# Values estimated by a neural network for materials that may not exist

According to ML-r²SCAN, Cr1 Fe1 Ga4 (#123) has an estimated energy gap including spin-orbit interaction of 0.00 eV.